Machine-learning estimates, not calculations

- monoclinic hafnium oxide (P2<sub>1</sub>/c), complex of bromine at the oxygen position and fluorine at the oxygen position (Br<sub>O</sub>–F<sub>O</sub>): ML-estimated HSE06 hybrid DFT binding energy (positive if they attract) (between neutral defects) 1 eV
- indium phosphide, complex of nitrogen at the phosphorus position and interstitial chromium (N<sub>P</sub>–Cr<sub>i</sub>): estimated HSE06 hybrid DFT (remark: shallow levels aren't counted) transition level above valence band (+2/+1) 0.37 eV
- C (Fd-3m), vacancy of C next to interstitial Ni: ML-estimated HSE06 hybrid DFT (remark: shallow levels aren't counted) transition level above valence band (+1/0) 0.69 eV
- aluminum arsenide, vacancy-assisted diffusion of substitutional selenium on arsenic sites, +2 charge state: surrogate HSE06 hybrid DFT migration barrier 2.55 eV
- alpha-alumina (R-3c), complex of hafnium at the aluminum position and interstitial copper (Hf<sub>Al</sub>–Cu<sub>i</sub>): ML-estimated HSE06 hybrid DFT binding energy (positive if they attract) (between neutral defects) 2.36 eV
- romarchite (tin monoxide), complex of fluorine at the oxygen position and interstitial sodium (F<sub>O</sub>–Na<sub>i</sub>): ML-estimated HSE06 hybrid DFT binding energy (positive if they attract) (between neutral defects) -0.17 eV
- ordered Hf<sub>0.5</sub>Zr<sub>0.5</sub>O<sub>2</sub> (Pc), complex of indium at the zirconium position and potassium at the hafnium position (In<sub>Zr</sub>–K<sub>Hf</sub>), ordered mixed crystal: ML-HSE06 hybrid DFT binding energy (positive if they attract) (In_Zr(0) + K_Hf(+2) → In_Zr–K_Hf(+2)) 0.44 eV
- rhombohedral perovskite lanthanum aluminate, complex of sodium at the lanthanum position and tin at the lanthanum position (Na<sub>La</sub>–Sn<sub>La</sub>): estimated HSE06 hybrid DFT (remark: shallow levels aren't counted) transition level above valence band (+2/+1) 0.06 eV
- bixbyite yttrium oxide, complex of sulfur at the oxygen position and zinc at the yttrium position (S<sub>O</sub>–Zn<sub>Y</sub>): ML-estimated HSE06 hybrid DFT binding energy (positive if they attract) (Fermi level at mid-gap) 1.27 eV
- 2H-molybdenum disulfide, complex of potassium at the molybdenum position and silicon at the molybdenum position (K<sub>Mo</sub>–Si<sub>Mo</sub>): estimated HSE06 hybrid DFT binding energy (positive if they attract) (K_Mo(0) + Si_Mo(0) → K_Mo–Si_Mo(0)) 1.62 eV
- zinc oxide, complex of silver at the zinc position and a zinc vacancy (Ag<sub>Zn</sub>–V<sub>Zn</sub>): surrogate HSE06 hybrid DFT binding energy (positive if they attract) (Ag_Zn(0) + v_Zn(-1) → Ag_Zn–v_Zn(-1)) 0.68 eV
- Cu2O (Pn-3m), Si on Cu's site next to interstitial N: ML-predicted HSE06 hybrid DFT binding energy (positive if they attract) (Si_Cu(+1) + N_i(-1) → Si_Cu–N_i(0)) 1.64 eV
- InGaZnO4 (P2/m), Sn on In's site next to Ta on Zn's site, an ordered alloy: estimated HSE06 hybrid DFT binding energy (positive if they attract) (Sn_In(+1) + Ta_Zn(+2) → Sn_In–Ta_Zn(+3)) -0.56 eV
- tungsten diselenide (P6<sub>3</sub>/mmc), interstitial hafnium (Hf<sub>i</sub>) diffusion, bulk 2H, neutral: surrogate HSE06 hybrid DFT migration barrier 1.73 eV
- α-quartz silica (P3<sub>2</sub>21), complex of scandium at the silicon position and interstitial potassium (Sc<sub>Si</sub>–K<sub>i</sub>): ML-HSE06 hybrid DFT binding energy (positive if they attract) (Sc_Si(0) + K_i(+1) → Sc_Si–K_i(+1)) 0.76 eV
- gallium arsenide, complex of selenium at the arsenic position and tantalum at the gallium position (Se<sub>As</sub>–Ta<sub>Ga</sub>): ML-estimated HSE06 hybrid DFT binding energy (positive if they attract) (Se_As(+1) + Ta_Ga(0) → Se_As–Ta_Ga(+1)) 0.33 eV